Estimated by a model fitted to DFT

ceria (CeO2), nearest-neighbour configuration of a single Cr interstitial and interstitial N; estimated HSE06; fixed-charge binding energy (q = 0): 1.04 eV
low quartz (SiO2), Ga occupying one Si site in the first coordination shell of a single H interstitial; ML-HSE06; binding energy (positive if they attract) (Ga_Si(0) + H_i(+1) → Ga_Si–H_i(+1)): 0.66 eV
zinc-blende ZnSe, K at a site normally held by Zn and the Se monovacancy on neighbouring sites; ML-HSE06; energy released by the reaction K_Zn(-1) + v_Se(0) → K_Zn–v_Se(-1): 1.11 eV
wurtzite AlN, As on N's site next to Ge on Al's site; surrogate HSE06; pair binding energy at total charge -1: 0.9 eV
rhombohedral LaAlO3, B substituting for La and a single N interstitial on neighbouring sites; ML-predicted HSE06; Fermi-level-dependent binding energy at mid-gap: 1.58 eV
wurtzite BeO, substitutional Ca on the Be site as a nearest neighbour of a vacancy left by a missing O atom; ML-HSE06; defect-pair binding energy for Ca_Be(0) + v_O(+1) → Ca_Be–v_O(+1): 2.39 eV
rutile SnO2, nearest-neighbor pair of the oxygen vacancy and substitutional carbon on the oxygen sublattice; ML-HSE06; energy lowering upon pairing, C_O(+4) + v_O(+2) → C_O–v_O(+6): -1.38 eV
zinc-blende InP in F-43m, first-neighbour pair formed by the Te_P substitutional defect and the Ga_P substitutional defect; ML-predicted HSE06; binding energy (positive if they attract) (between neutral defects): 0.93 eV